Surrogate-model predictions

[estimated r2SCAN+rVV10] monoclinic ZrTe3(10-1)/NaCl-type HgPo(110): work of separation (WoS) = 0.71 J/m^2
[estimated r2SCAN+rVV10] hexagonal Zn(0001)/trigonal SrGeTeO6(11-20) (remark: this method failed a lab check: work of separation): work of separation (WoS) = 1.51 J/m^2